Machine-learned estimates follow: all values approximate what the named method would give, and none is a calculation or measurement. Some random noise has been added.

For Se substituting for Ge neighboring Re substituting for Ge in zincblende Si0.5Ge0.5 (ordered mixed crystal), we find the surrogate DFT-HSE06 Eb for neutral defects (> 0 is attractive) to be 2.1 eV.
Modelling an interstitial W atom trapped by a vacancy decorated with three Te on adjacent substitutional sites in diamond cubic silicon with surrogate DFT-HSE06, one finds that the capture energy (drop in energy on adding one neutral interstitial to the neutral cluster) is 1.3 eV.
Here the interstitial-to-cluster binding energy for interstitial N added to a vacant site bordered by one Al in substitutional positions in diamond-cubic Ge (Fd-3m) (remark: all defects neutral) is given by surrogate DFT-HSE06 as 3.5 eV.
Applied to diamond-cubic Ge (Fd-3m) containing the Na interstitial attached to the ZnV complex (remark: all defects neutral), surrogate DFT-HSE06 gives the interstitial trapping energy as 1.99 eV.
Surrogate DFT-HSE06 binding energy (positive if they attract) (between neutral defects) for the Te-Cr pair (Te$_{Ge}$–Cr$_{i}$) in α-germanium: about 0.64 eV.
This section concerns N on Si's site next to interstitial Pd in zinc-blende SiGe (F-43m, an ordered alloy), whose E_b (energy cost of separating the pair) for neutral pair from neutral constituents in surrogate DFT-HSE06 is about 0.9 eV.
As for a single Cl interstitial added to a vacancy with one Zn on neighbouring lattice sites in diamond-cubic Ge (Fd-3m) (remark: all defects neutral), the incremental interstitial binding energy with surrogate DFT-HSE06 comes out at 3.2 eV.
The entry for the InBe2V complex in diamond-cubic Ge (Fd-3m) records the surrogate DFT-HSE06 total binding energy (fully separated minus clustered, neutral charge states throughout) as 2.4 eV.
For the pairing energy for neutral pair from neutral constituents (> 0 is attractive) of a pair made of C on a lattice site and N on a lattice site in diamond cubic silicon, surrogate DFT-HSE06 yields 1.07 eV.
The value we adopt for the surrogate DFT-HSE06 binding energy (positive if they attract) (between neutral defects) of a complex of a germanium vacancy and carbon on the germanium site in zinc blende Si₀.₅Ge₀.₅ (F4̄3m, ordered mixed crystal) is -0.2 eV.
This section concerns interstitial Cr next to interstitial H in diamond-cubic Ge (Fd-3m), whose complex binding energy (neutral pair from neutral constituents, isolated defects minus complex) in surrogate DFT-HSE06 is about 1.4 eV.
Evaluating the binding energy of the complex (neutral defects, energy released on pairing) for Bi on Ge's site next to Li on Ge's site in diamond-cubic Ge (Fd-3m) with surrogate DFT-HSE06 gives about 1.93 eV.
Surrogate DFT-HSE06 | the (O_Ge + Al_i) complex in zincblende Si0.5Ge0.5 (#216, ordered alloy phase) | binding energy (energy released on pairing) for neutral pair from neutral constituents | 4.07 eV
Within surrogate DFT-HSE06, the pair binding energy for neutral defects (positive if bound) for the Al_Ge-Agᵢ associate in α-germanium comes to 1.1 eV.
What does surrogate DFT-HSE06 give for the pair binding energy (neutral pair from neutral constituents, energy released on pairing) of the (Be(Ge) + Re(Ge)) complex in zinc blende SiGe (an ordered alloy)? 0.5 eV.
